Estimates for ideal, clean interfaces

| formula | functional | remark | work of separation [J m-2] |
|---|---|---|---|
| cubic zirconia (110) with a cubic SrTl (110) overlayer | surrogate r²SCAN+rVV10 | this method failed a lab check: work of separation | 1.32 |
| P63/mmc Cr2AlC(0001) on P-4m2 Ga2AsP(100) [zincblende (110)] | surrogate r²SCAN+rVV10 | this method failed a lab check: work of separation | 3.09 |
| zircon-type yttrium orthovanadate (100) with a cubic ruthenium aluminide (111) overlayer | surrogate r²SCAN+rVV10 | this method failed a lab check: work of separation | 1.38 |
| hexagonal thulium (0001) with a monoclinic Ni3Sn4 (20-1) overlayer | surrogate r²SCAN+rVV10 | - | 3.13 |
| trigonal erbium oxyselenide (0001) with a tetragonal CoPt (100) overlayer | surrogate r²SCAN+rVV10 | this method failed a lab check: work of separation | 1.86 |
| Pnma Pd3B(001) on Pm-3m YMg(100) | surrogate r²SCAN+rVV10 | - | 3.53 |
| cubic cadmium telluride (100) with a tetragonal dihafnium silicide (001) overlayer | surrogate r²SCAN+rVV10 | this method failed a lab check: work of separation | 2.43 |
| fcc silver (110) with an orthorhombic zirconium digermanide (001) overlayer | surrogate r²SCAN+rVV10 | - | 1.67 |
| cubic hafnium nitride (100) with a hcp erbium (0001) overlayer | surrogate r²SCAN+rVV10 | - | 2.48 |
| orthorhombic nickel germanide (101) with a cubic CoGa (110) overlayer | surrogate r²SCAN+rVV10 | - | 2.85 |
| monoclinic neodymium disulfide (100) with a cubic neodymium monoselenide (100) overlayer | surrogate r²SCAN+rVV10 | this method failed a lab check: work of separation | 1.51 |
| fcc actinium (111) with a perovskite Ti3AlC (100) overlayer | surrogate r²SCAN+rVV10 | - | 2.12 |